crystal, space group, case, method, result
Hf5Ti3AgAs7, P4mm, (201) surface, ML-r2SCAN meta-GGA, r2SCAN-calculated adsorption energy E_ads for NH3 -1.35 eV
Pd2Pt3Ga2, Cmmm, (171) surface, ML-RPBE, E_ads(C) from RPBE 2.63 eV
Rb2HgSiSe4, I-42m, (110) surface, ML-RPBE, E_ads(O) from RPBE 1.56 eV
Sr5Ga2N4, Cmce, (100) surface, an ML model of the study of adsorption in HSE06 (starting from r²SCAN's structures), H adsorption energy (HSE06) -1.04 eV
Ga12Al3BP16, I-43m, (110) surface, an ML model of the study of adsorption in HSE06+D4 (starting from r²SCAN's structures), OH adsorption energy (HSE06+D4) -0.42 eV
ScPtGe, Pnma, (210) surface, ML-RPBE, OH adsorption energy (RPBE) -1.10 eV
Er2TaPt9, P4/mmm, (113) surface, ML-r2SCAN meta-GGA, energy of chlorine adsorption with the regularized-restored SCAN (r²SCAN) functional -2.05 eV
Ca3ErPt4, I4/mmm, (112) surface, ML-RPBE, E_ads(H) from RPBE -0.41 eV